Learned estimates of DFT results for real and hypothetical materials (not simulated directly)

With ML-DFT-r2SCAN, we obtain for ZrMnN<sub>2</sub> (P-3m1, #164) a smallest eigenvalue of the unscreened plasma frequency tensor of 2.36 eV. Calculations on CrIr<sub>5</sub>Ga<sub>4</sub> (P2/c, #13) with ML-DFT-r2SCAN yield a smallest eigenvalue of the unscreened plasma frequency tensor of 2.47 eV. Calculations on Ca3PdSn3Bi2 (P-62m) with ML-r2SCAN+rVV10 yield a smallest eigenvalue of the unscreened plasma frequency tensor of 3.83 eV. With ML-DFT-r2SCAN, we obtain for Cu<sub>3</sub>Se<sub>8</sub> (R-3, #148) a smallest eigenvalue of the unscreened plasma frequency tensor of 3.11 eV. Calculations on Au16In12ErY3Sr8 (P-4m2) with ML-DFT-r2SCAN yield a smallest eigenvalue of the unscreened plasma frequency tensor of 2.25 eV. With ML-DFT-r2SCAN, we obtain for Ni<sub>2</sub>Ga<sub>3</sub> (C2/m, #12) a smallest eigenvalue of the unscreened plasma frequency tensor of 4.50 eV. With ML-DFT-r2SCAN, we obtain for Al<sub>2</sub>ZnSi (P4/mmm, #123) a smallest eigenvalue of the unscreened plasma frequency tensor of 9.66 eV. With ML-DFT-r2SCAN, we obtain for Hf<sub>4</sub>TiBiW<sub>4</sub> (Cmcm, #63) a smallest eigenvalue of the unscreened plasma frequency tensor of 2.22 eV. Calculations on LaYIrCu (Amm2) with ML-DFT-r2SCAN yield a smallest eigenvalue of the unscreened plasma frequency tensor of 3.13 eV. Calculations on Y8AlIn10 (P41212) with ML-DFT-r2SCAN yield a smallest eigenvalue of the unscreened plasma frequency tensor of 2.11 eV. With ML-DFT-r2SCAN, we obtain for Y<sub>2</sub>Cu (Pnma, #62) a smallest eigenvalue of the unscreened plasma frequency tensor of 1.98 eV. With ML-DFT-r2SCAN, we obtain for AgAl3 (Cmmm) a smallest eigenvalue of the unscreened plasma frequency tensor of 8.57 eV. With ML-DFT-r2SCAN, we obtain for MgZr<sub>2</sub>S<sub>4</sub> (Cmcm, #63) a smallest eigenvalue of the unscreened plasma frequency tensor of 1.02 eV. With ML-DFT-r2SCAN, we obtain for CaYPtAg (Amm2, #38) a smallest eigenvalue of the unscreened plasma frequency tensor of 3.39 eV. With ML-DFT-r2SCAN, we obtain for YRh<sub>12</sub>Ni<sub>6</sub> (R-3m, #166) a smallest eigenvalue of the unscreened plasma frequency tensor of 3.25 eV. Calculations on ScGeInSn (Pmmm) with ML-DFT-r2SCAN yield a smallest eigenvalue of the unscreened plasma frequency tensor of 6.53 eV. Calculations on La3MnCo3 (Imm2) with ML-DFT-r2SCAN yield a smallest eigenvalue of the unscreened plasma frequency tensor of 1.59 eV. With ML-DFT-r2SCAN, we obtain for Nd<sub>3</sub>Y<sub>3</sub>B<sub>3</sub>Te<sub>5</sub>C<sub>4</sub> (Cmce, #64) a smallest eigenvalue of the unscreened plasma frequency tensor of 0.95 eV. Calculations on Zr<sub>4</sub>FeC<sub>2</sub> (Cmcm, #63) with ML-DFT-r2SCAN yield a smallest eigenvalue of the unscreened plasma frequency tensor of 1.74 eV. With ML-DFT-r2SCAN, we obtain for Mg2Co3B2Ir3 (P-3) a smallest eigenvalue of the unscreened plasma frequency tensor of 2.73 eV. Calculations on Y2PtSi3 (Fmmm) with ML-DFT-r2SCAN yield a smallest eigenvalue of the unscreened plasma frequency tensor of 3.12 eV. With ML-DFT-r2SCAN, we obtain for LiMg<sub>3</sub>Zr<sub>4</sub>N<sub>8</sub> (P-4m2, #115) a smallest eigenvalue of the unscreened plasma frequency tensor of 2.49 eV. Calculations on ScHfNi<sub>2</sub>P<sub>2</sub> (P6<sub>3</sub>/mmc, #194) with ML-DFT-r2SCAN yield a smallest eigenvalue of the unscreened plasma frequency tensor of 3.32 eV. With ML-DFT-r2SCAN, we obtain for Ca<sub>4</sub>RhY (C2/c, #15) a smallest eigenvalue of the unscreened plasma frequency tensor of 2.01 eV.